Predictions of a model fitted to DFT for real and hypothetical materials (not calculations).

When Ni<sub>4</sub>CoPt (space group P4/mmm) is calculated with ML-r²SCAN, the imaginary part of the interband dielectric function at 3 eV is 12.1.
We ran ML-r²SCAN on ZnCu<sub>5</sub>Al<sub>6</sub> (space group Immm) and found that its imaginary part of the interband dielectric function at 3 eV is 12.0.
When HgRh<sub>2</sub>Ge (space group Fm-3m) is calculated with ML-r²SCAN, the imaginary part of the interband dielectric function at 3 eV is 12.0.
We ran ML-r²SCAN on NiGa5 (space group I4/mcm) and found that its imaginary part of the interband dielectric function at 3 eV is 21.6.
When Y<sub>9</sub>In<sub>3</sub>C<sub>2</sub> (space group P-3m1) is calculated with ML-r²SCAN, the imaginary part of the interband dielectric function at 3 eV is 11.7.
We ran ML-r²SCAN+rVV10 on Cu<sub>7</sub>Sn<sub>3</sub> (space group R3m) and found that its imaginary part of the interband dielectric function at 3 eV is 10.8.
When Nd<sub>2</sub>Zn<sub>17</sub> (space group R-3m) is calculated with ML-r²SCAN, the imaginary part of the interband dielectric function at 3 eV is 22.4.
When Co7Ni3B3Rh7 (space group P4/mmm) is calculated with ML-r²SCAN, the imaginary part of the interband dielectric function at 3 eV is 15.0.
When HfZr3Sb2 (space group P-4m2) is calculated with ML-r²SCAN, the imaginary part of the interband dielectric function at 3 eV is 12.5.
We ran ML-r²SCAN on Ni4CuAg (space group C2/m) and found that its imaginary part of the interband dielectric function at 3 eV is 9.5.
We ran ML-r²SCAN on Sc<sub>2</sub>PtCu<sub>3</sub>Ge<sub>4</sub> (space group P-4m2) and found that its imaginary part of the interband dielectric function at 3 eV is 13.6.
When Ba<sub>4</sub>AuIn (space group C2/c) is calculated with ML-r²SCAN, the imaginary part of the interband dielectric function at 3 eV is 4.54.
We ran ML-r²SCAN on VNi2Pd3 (space group Cmmm) and found that its imaginary part of the interband dielectric function at 3 eV is 16.0.
We ran ML-r²SCAN on Sc3Rh5Zn (space group P63/mcm) and found that its imaginary part of the interband dielectric function at 3 eV is 15.8.
When Bi4CSe2 (space group Cmcm) is calculated with ML-r²SCAN, the imaginary part of the interband dielectric function at 3 eV is 17.6.
We ran ML-r²SCAN on Zr<sub>2</sub>N (space group P-3m1) and found that its imaginary part of the interband dielectric function at 3 eV is 10.9.
We ran ML-r²SCAN on Sr<sub>6</sub>Sn<sub>2</sub>ON (space group Fm-3m) and found that its imaginary part of the interband dielectric function at 3 eV is 8.9.
We ran ML-r²SCAN on Ca2AgGa (space group Fm-3m) and found that its imaginary part of the interband dielectric function at 3 eV is 7.8.
We ran ML-r²SCAN on Pr2Pd3P4 (space group P-4m2) and found that its imaginary part of the interband dielectric function at 3 eV is 11.7.
We ran ML-r²SCAN on Ta<sub>6</sub>V<sub>2</sub>CrP<sub>2</sub> (space group P4/mmm) and found that its imaginary part of the interband dielectric function at 3 eV is 19.6.
We ran ML-r²SCAN on Ag<sub>2</sub>VAl (space group P4/mmm) and found that its imaginary part of the interband dielectric function at 3 eV is 14.8.
We ran ML-r²SCAN on Pa<sub>2</sub>Si<sub>3</sub>Ge<sub>4</sub> (space group Cmce) and found that its imaginary part of the interband dielectric function at 3 eV is 22.6.
We ran ML-r²SCAN on Sr2CaCu3Ge4 (space group P-4m2) and found that its imaginary part of the interband dielectric function at 3 eV is 8.1.
We ran ML-r²SCAN on SrAl<sub>5</sub>Zn<sub>2</sub> (space group Immm) and found that its imaginary part of the interband dielectric function at 3 eV is 19.3.